{"formula": "bismuth scandate/Ba0.5Sr0.5HfO3 heterostructure, coherently strained to (001)-oriented AgNbO3", "xc": "an ML model of a dielectric-dependent hybrid + spin-orbit coupling", "remark": "this method failed a lab check", "valence band offset ΔE_v (positive if lower in Ba0.5Sr0.5HfO3) [eV]": 1.32}
{"formula": "PbZr0.25Sn0.75O3/sodium niobate heterostructure, coherently strained to (001)-oriented KNbO3", "xc": "an ML model of a dielectric-dependent hybrid + spin-orbit coupling", "remark": "this method failed a lab check", "valence band offset ΔE_v (positive if lower in NaNbO3) [eV]": 0.48}
{"formula": "β-Al1.25Ga0.75O3/β-Al0.75In0.25GaO3 on β-Al0.75Ga1.25O3(001)", "xc": "an ML model of a dielectric-dependent hybrid + spin-orbit coupling", "remark": "this method failed a lab check", "valence band offset ΔE_v (positive if lower in β-Al0.75In0.25GaO3) [eV]": -0.22}
{"formula": "BiInO3/PbZrO3 on K0.5Na0.5NbO3(001)", "xc": "an ML model of a dielectric-dependent hybrid + spin-orbit coupling", "remark": "this method failed a lab check", "valence band offset ΔE_v (positive if lower in PbZrO3) [eV]": -0.01}
{"formula": "lead titanate/Sr0.5Ca0.5ZrO3 heterostructure, coherently strained to (001)-oriented NaNbO3", "xc": "an ML model of a dielectric-dependent hybrid + spin-orbit coupling", "remark": "this method failed a lab check", "valence band offset ΔE_v (positive if lower in Sr0.5Ca0.5ZrO3) [eV]": 1.58}
{"formula": "LaSc0.5In0.5O3/Ba0.5Sr0.5TiO3 on Ba0.5Pb0.5ZrO3(001)", "xc": "an ML model of a dielectric-dependent hybrid + spin-orbit coupling", "remark": "this method failed a lab check", "valence band offset ΔE_v (positive if lower in Ba0.5Sr0.5TiO3) [eV]": -0.47}
{"formula": "β-Al0.75In0.5Ga0.75O3/β-AlIn0.25Ga0.75O3 heterostructure, coherently strained to (010)-oriented β-Ga2O3", "xc": "an ML model of a dielectric-dependent hybrid + spin-orbit coupling", "remark": "this method failed a lab check", "valence band offset ΔE_v (positive if lower in β-AlIn0.25Ga0.75O3) [eV]": 0.12}
{"formula": "SrSnO3/SrZr0.25Sn0.75O3 on Ca0.5Pb0.5Zr0.75Ti0.25O3(001)", "xc": "an ML model of a dielectric-dependent hybrid + spin-orbit coupling", "remark": "this method failed a lab check", "valence band offset ΔE_v (positive if lower in SrZr0.25Sn0.75O3) [eV]": -0.05}
{"formula": "β-AlGaO3/β-Al1.5In0.5O3 on β-Al0.5Ga1.5O3(−201)", "xc": "an ML model of a dielectric-dependent hybrid + spin-orbit coupling", "remark": "this method failed a lab check", "valence band offset ΔE_v (positive if lower in β-Al1.5In0.5O3) [eV]": -0.19}
{"formula": "BiGaO3/La0.5Bi0.5Sc0.5In0.5O3 on La0.5Bi0.5InO3(001)", "xc": "an ML model of a dielectric-dependent hybrid + spin-orbit coupling", "remark": "this method failed a lab check", "valence band offset ΔE_v (positive if lower in La0.5Bi0.5Sc0.5In0.5O3) [eV]": 0.27}
{"formula": "β-Al1.25Ga0.75O3/β-Ga2O3 heterostructure, coherently strained to (001)-oriented β-Ga2O3", "xc": "an ML model of a dielectric-dependent hybrid + spin-orbit coupling", "remark": "this method failed a lab check", "valence band offset ΔE_v (positive if lower in β-Ga2O3) [eV]": -0.18}
{"formula": "potassium metaantimonate/SrZr0.5Sn0.5O3 heterostructure, coherently strained to (001)-oriented Sr0.5Pb0.5Zr0.5Sn0.5O3", "xc": "an ML model of a dielectric-dependent hybrid + spin-orbit coupling", "remark": "this method failed a lab check", "valence band offset ΔE_v (positive if lower in SrZr0.5Sn0.5O3) [eV]": 0.38}
{"formula": "β-Al1.25In0.5Ga0.25O3/β-Al0.5In0.5GaO3 heterostructure, coherently strained to (001)-oriented β-AlGaO3", "xc": "an ML model of a dielectric-dependent hybrid + spin-orbit coupling", "remark": "this method failed a lab check", "valence band offset ΔE_v (positive if lower in β-Al0.5In0.5GaO3) [eV]": -0.34}
{"formula": "YAl0.5Sc0.5O3/strontium stannate heterostructure, coherently strained to (001)-oriented LaInO3", "xc": "an ML model of a dielectric-dependent hybrid + spin-orbit coupling", "remark": "this method failed a lab check", "valence band offset ΔE_v (positive if lower in SrSnO3) [eV]": 0.61}
{"formula": "β-Al0.75Ga1.25O3/β-Al1.25Ga0.75O3 heterostructure, coherently strained to (001)-oriented β-Ga2O3", "xc": "an ML model of a dielectric-dependent hybrid + spin-orbit coupling", "remark": "this method failed a lab check", "valence band offset ΔE_v (positive if lower in β-Al1.25Ga0.75O3) [eV]": 0.14}
{"formula": "Y0.5Bi0.5LuO3/bismuth scandate heterostructure, coherently strained to (001)-oriented PbZr0.75Sn0.25O3", "xc": "an ML model of a dielectric-dependent hybrid + spin-orbit coupling", "remark": "this method failed a lab check", "valence band offset ΔE_v (positive if lower in BiScO3) [eV]": 0.26}
{"formula": "β-Al1.5In0.25Ga0.25O3/β-Al0.75In0.25GaO3 on β-Al1.5In0.5O3(−201)", "xc": "an ML model of a dielectric-dependent hybrid + spin-orbit coupling", "remark": "this method failed a lab check", "valence band offset ΔE_v (positive if lower in β-Al0.75In0.25GaO3) [eV]": -0.25}
{"formula": "potassium niobate/Ba0.5Sr0.5Sn0.5Ti0.5O3 heterostructure, coherently strained to (001)-oriented SrZrO3", "xc": "an ML model of a dielectric-dependent hybrid + spin-orbit coupling", "remark": "this method failed a lab check", "valence band offset ΔE_v (positive if lower in Ba0.5Sr0.5Sn0.5Ti0.5O3) [eV]": 0.46}
{"formula": "PbHf0.75Sn0.25O3/BiLuO3 heterostructure, coherently strained to (001)-oriented SrTiO3", "xc": "an ML model of a dielectric-dependent hybrid + spin-orbit coupling", "remark": "this method failed a lab check", "valence band offset ΔE_v (positive if lower in BiLuO3) [eV]": -0.44}
{"formula": "β-Al0.75Ga1.25O3/β-AlGaO3 heterostructure, coherently strained to (−201)-oriented β-Al0.75In0.25GaO3", "xc": "an ML model of a dielectric-dependent hybrid + spin-orbit coupling", "remark": "this method failed a lab check", "valence band offset ΔE_v (positive if lower in β-AlGaO3) [eV]": 0.07}
{"formula": "β-Al0.75Ga1.25O3/β-Al1.25Ga0.75O3 heterostructure, coherently strained to (010)-oriented β-Al0.5Ga1.5O3", "xc": "an ML model of a dielectric-dependent hybrid + spin-orbit coupling", "remark": "this method failed a lab check", "valence band offset ΔE_v (positive if lower in β-Al1.25Ga0.75O3) [eV]": 0.08}
{"formula": "BaZr0.25Ti0.75O3/SrZr0.75Hf0.25O3 heterostructure, coherently strained to (001)-oriented PrScO3", "xc": "an ML model of a dielectric-dependent hybrid + spin-orbit coupling", "remark": "this method failed a lab check", "valence band offset ΔE_v (positive if lower in SrZr0.75Hf0.25O3) [eV]": 0.63}
{"formula": "β-Al0.5In0.25Ga1.25O3/β-AlGaO3 on β-Al0.5In0.25Ga1.25O3(001)", "xc": "an ML model of a dielectric-dependent hybrid + spin-orbit coupling", "remark": "this method failed a lab check", "valence band offset ΔE_v (positive if lower in β-AlGaO3) [eV]": 0.17}
{"formula": "yttrium scandate/lanthanum indate heterostructure, coherently strained to (001)-oriented PbSnO3", "xc": "an ML model of a dielectric-dependent hybrid + spin-orbit coupling", "remark": "this method failed a lab check", "valence band offset ΔE_v (positive if lower in LaInO3) [eV]": -0.13}
{"formula": "SrZr0.75Ge0.25O3/YLuO3 heterostructure, coherently strained to (001)-oriented LaScO3", "xc": "an ML model of a dielectric-dependent hybrid + spin-orbit coupling", "remark": "this method failed a lab check", "valence band offset ΔE_v (positive if lower in YLuO3) [eV]": -0.92}
{"formula": "SrTi0.25Ge0.75O3/sodium antimonate heterostructure, coherently strained to (001)-oriented Ca0.5Pb0.5HfO3", "xc": "an ML model of a dielectric-dependent hybrid + spin-orbit coupling", "remark": "this method failed a lab check", "valence band offset ΔE_v (positive if lower in NaSbO3) [eV]": 0.83}
{"formula": "Ca0.5Pb0.5TiO3/Sr0.5Pb0.5HfO3 heterostructure, coherently strained to (001)-oriented SrTiO3", "xc": "an ML model of a dielectric-dependent hybrid + spin-orbit coupling", "remark": "this method failed a lab check", "valence band offset ΔE_v (positive if lower in Sr0.5Pb0.5HfO3) [eV]": 0.37}
{"formula": "Sr0.5Ca0.5SnO3/strontium zirconate heterostructure, coherently strained to (001)-oriented LaInO3", "xc": "an ML model of a dielectric-dependent hybrid + spin-orbit coupling", "remark": "this method failed a lab check", "valence band offset ΔE_v (positive if lower in SrZrO3) [eV]": -0.12}
{"formula": "PbHf0.75Ti0.25O3/sodium niobate heterostructure, coherently strained to (001)-oriented KTa0.5Nb0.5O3", "xc": "an ML model of a dielectric-dependent hybrid + spin-orbit coupling", "remark": "this method failed a lab check", "valence band offset ΔE_v (positive if lower in NaNbO3) [eV]": 0.81}
{"formula": "β-Al1.25In0.25Ga0.5O3/β-Al0.25In0.5Ga1.25O3 heterostructure, coherently strained to (010)-oriented β-AlGaO3", "xc": "an ML model of a dielectric-dependent hybrid + spin-orbit coupling", "remark": "this method failed a lab check", "valence band offset ΔE_v (positive if lower in β-Al0.25In0.5Ga1.25O3) [eV]": -0.34}
{"formula": "strontium zirconate/Ca0.5Pb0.5HfO3 heterostructure, coherently strained to (001)-oriented SrTiO3", "xc": "an ML model of a dielectric-dependent hybrid + spin-orbit coupling", "remark": "this method failed a lab check", "valence band offset ΔE_v (positive if lower in Ca0.5Pb0.5HfO3) [eV]": -1.59}
{"formula": "calcium stannate/La0.5Y0.5ScO3 heterostructure, coherently strained to (001)-oriented SrTiO3", "xc": "an ML model of a dielectric-dependent hybrid + spin-orbit coupling", "remark": "this method failed a lab check", "valence band offset ΔE_v (positive if lower in La0.5Y0.5ScO3) [eV]": -0.94}